| compound | space group | system | method | remark | result |
|---|---|---|---|---|---|
| stack with a mixed oxide of lutetium (50%) and zirconium (50%) between amorphous SiO2 and amorphous HfO2 | - | - | ML-r²SCAN | a learned potential made the glass; this method failed a lab check; the HfO2 is largely crystalline | threshold shift -0.143 V |
| Ba3SbP | P21/c | - | ML-r²SCAN and r²SCAN+rVV10 | - | electronic permittivity 8.5 |
| Ca5P4 | Cmce, No. 64 | As on the P site | ML-r²SCAN+rVV10 with HSE06 band edges | further charges may be stable | transition level above valence band (+1/0) 0.02 eV |
| Ta4RaO11 | P6_322, No. 182 | interchange of one Ra atom and one Ta atom, charge: 0 | ML-r²SCAN | - | energy to exchange two nearby atoms 5.75 eV |
| a-Ba0.61Hf0.21Nb0.18Ox | - | - | ML-r²SCAN+rVV10 | a learned potential made the glass | formation energy -3.27 eV/atom |
| Ti3Mn2Ce2 | C2/m, No. 12 | - | ML-r²SCAN | - | predicted band gap 0.00 eV |
| Pt2TeO6 | P31m | - | ML-B3LYP | - | energy of formation -0.61 eV/atom |
| (001)-oriented GaIr2BaB surface | I4mm, No. 107 | - | ML-r²SCAN | - | work function 1.70 eV |